Approximate values from a learned model for materials that may not exist:

[ML-r2SCAN+rVV10 with HSE06 band edges] I4/mcm Nb5Si3(100) on P63mc CdSe(10-10) (remark: this method failed a lab check): φ_Bp = 1.55 eV
[ML-r2SCAN+rVV10 with HSE06 band edges] WC(10-10)/SiC2N4(111) Schottky contact (remark: this method failed a lab check): φ_Bp = 2.39 eV